Machine-learning estimates, not calculations

α-quartz SiO2, substitutional magnesium on the silicon sublattice paired with a niobium atom occupying a silicon site
functional: surrogate HSE06
remark: shallow levels aren't counted
+1/0 thermodynamic level (from VBM): 1.98 eV

monoclinic ZrO2, complex of Lu on the Zr site and an extra, interstitial O atom
functional: surrogate HSE06
pair binding energy (Lu_Zr(-1) + O_i(-2) → Lu_Zr–O_i(-3)): -0.12 eV

bulk 2H-MoS2, La at a Mo site next to an O atom at an interstitial site
functional: ML-estimated HSE06
remark: shallow levels aren't counted
transition level above valence band (0/-1): 0.38 eV

zircon-type HfSiO4, Sc on Si's site next to interstitial H
functional: ML-HSE06
remark: shallow levels aren't counted
E(0/-2) − E_VBM: 5.18 eV

Hf0.5Zr0.5O2 in hafnia's polar orthorhombic form, with Hf and Zr in alternate (001) planes, single Ag atom replacing Hf and Mg on the Hf sublattice on neighbouring sites
functional: ML-estimated HSE06
binding energy (positive if they attract) (Ag_Hf(-1) + Mg_Hf(-1) → Ag_Hf–Mg_Hf(-2)): 0.91 eV

beta-Si3N4 (space group P63/m), nearest-neighbour pair of the Nb-on-Si substitution and the Mn interstitial
functional: ML-predicted HSE06
complex binding energy for total charge -1: 1.33 eV

wurtzite AlN, Li at a site normally held by Al next to Te occupying one N site
functional: ML-HSE06
pair binding energy (Li_Al(0) + Te_N(+2) → Li_Al–Te_N(+2)): 4.21 eV

o-HfO2 (space group Pca21), complex of W at a Hf site and a vacancy on the O site
functional: ML-HSE06
remark: shallow levels aren't counted
ε(-3/-4) referenced to the valence band edge: 5.22 eV